compound; symmetry; system; method; remark; result
Ti6Ra2O11N2; Cm; -; ML-r²SCAN shifted to the HSE06 gap; -; refractive index at 589 nm 2.44
La2Ni3In; P63/mmc; -; ML-DFT-r2SCAN; -; transverse sound speed 1.63 km/s
TlRuIn; I4/mmm; -; ML-DFT-r2SCAN; -; absorption of a small sphere in water (400 to 700 nm) 12.7 μm²/μm³
Mg3YN3; P63/mmc; -; ML-r²SCAN with spin–orbit coupling; -; conduction spin splitting 0.0 meV
Sn2Ba6Na2Sb2O17; P63/mmc; -; ML-r²SCAN shifted to the HSE06 gap; -; onset of direct absorption at 10 per μm 4.90 eV
Al2NiCsSi; P4/nmm; -; ML-r²SCAN+rVV10; -; magnetic moment 0.000 μB/atom
a-Se52As40S8; -; -; ML-r²SCAN+rVV10; a learned potential made the glass; mean coordination 2.4
Mg2Ni2Y; I4/mmm; -; ML-DFT-r2SCAN; -; states at Fermi level 0.565 per eV per atom
U2CrTeO12; P1; -; ML-DFT-r2SCAN; -; elastic constant (C13) 28 GPa
C7H7N3O2; Pc; -; ML-r²SCAN+U and HSE06; -; strongest infrared line 2211 cm-1
SnFeMg14; R3; -; ML-DFT-r2SCAN; -; permittivity at 633 nm (ε1) -26.7
Cr5NbP7O30; C2/m; -; ML-r²SCAN+U; -; hydrostatic bulk modulus 105 GPa
GaFe2YSi; I4mm; -; ML-DFT-r2SCAN; -; plasmonic quality −ε1/ε2 at 633 nm 0.10
La3Al2Ga4PPt3; I-4m2; -; ML-DFT-r2SCAN; -; permittivity at 633 nm (ε2) 17.1
AgAlS2; I-42d; (110) surface, from the bulk band edges; ML-DFT-r2SCAN; -; electron affinity 3.86 eV
CrCsO2F3; P1; -; ML-DFT-r2SCAN; -; r2SCAN gap without the coupling 2.82 eV